Surrogate-model predictions

With surrogate r2SCAN+rVV10, we obtain for the cobalt (0001)–sodium oxide (111) interface (remark: this method failed a lab check: a work of adhesion's change between two substrates) a work of separation of 0.63 J/m².

With surrogate r2SCAN+rVV10, we obtain for a film of bcc molybdenum (100) on rhombohedral Ba3Nb2O8 (01-12) (remark: this method failed a lab check: work of separation) a work of separation of 1.05 J/m².

Calculations on a film of hexagonal lanthanum (0001) on orthorhombic ruthenium diphosphide (010) with surrogate r2SCAN+rVV10 (remark: this method failed a lab check: work of separation) yield a work of separation of 2.78 J/m².

Calculations on a film of bcc molybdenum (110) on orthorhombic Nb3B4 (001) with surrogate r2SCAN+rVV10 yield a work of separation of 4.7 J/m².

With surrogate r2SCAN+rVV10, we obtain for the zirconium (0001)–diamond-structured carbon (110) interface (remark: this method failed its lab check) a work of separation of 5.66 J/m².

With surrogate r2SCAN+rVV10, we obtain for a film of monoclinic CuAl (10-1) on MAX-phase Ti2GaN (0001) a work of separation of 3.93 J/m².

With surrogate r2SCAN+rVV10, we obtain for a film of antiperovskite Sr3BiN (110) on C-type dysprosium oxide (110) a work of separation of 1.06 J/m².

Calculations on a film of orthorhombic zirconium pentatelluride (010) on α-Al (110) with surrogate r2SCAN+rVV10 yield a work of separation of 0.53 J/m².

With surrogate r2SCAN+rVV10, we obtain for a film of hexagonal yttrium diboride (10-11) on cubic potassium bromide (110) (remark: this method failed a lab check: work of separation) a work of separation of 0.59 J/m².

Calculations on a film of cubic Mg3NF3 (100) on cubic germanium (111) with surrogate r2SCAN+rVV10 yield a work of separation of 0.79 J/m².

Calculations on a film of CrB-type nickel monoboride (010) on cubic manganese(II) oxide (100) with surrogate r2SCAN+rVV10 (remark: this method failed a lab check: work of separation) yield a work of separation of 1.29 J/m².

With surrogate r2SCAN+rVV10, we obtain for a film of monoclinic hafnium trisulfide (001) on monoclinic bismuth vanadate (010) a work of separation of 0.28 J/m².